Estimated by a model fitted to DFT

Cr(110) on PtSi(210) (MnP structure)
functional: surrogate r2SCAN+rVV10
remark: this method has passed no lab check, and failed one on pairs that react
interfacial work of separation: 3.27 J/m^2

orthorhombic potassium niobate (010) with a cubic scandium fluoride (100) overlayer
functional: surrogate r2SCAN+rVV10
interfacial work of separation: 1.52 J/m^2

pyrite-type platinum diarsenide (110) with a cubic copper(I) iodide (110) overlayer
functional: surrogate r2SCAN+rVV10
interfacial work of separation: 1.07 J/m^2

AgMg (110) on a rock salt-type niobium carbide (001) substrate
functional: surrogate r2SCAN+rVV10
remark: this method has passed no lab check, and failed one on pairs that react
interfacial work of separation: 1.58 J/m^2

orthorhombic Ta₅B₆ (010) with an orthorhombic Pt₂Ge₃ (001) overlayer
functional: surrogate r2SCAN+rVV10
interfacial work of separation: 3.43 J/m^2

monoclinic bismuth dioxide (100) with a tetragonal titanium trialuminide (112) overlayer
functional: surrogate r2SCAN+rVV10
remark: this method failed a lab check: work of separation
interfacial work of separation: 4.22 J/m^2

P21/m HfTe3(001) on Pnma SrNbO3(010)
functional: surrogate r2SCAN+rVV10
interfacial work of separation: 1.43 J/m^2

rhombohedral bismuth (01-12) with a hexagonal magnesium diboride (10-10) overlayer
functional: surrogate r2SCAN+rVV10
interfacial work of separation: 1.2 J/m^2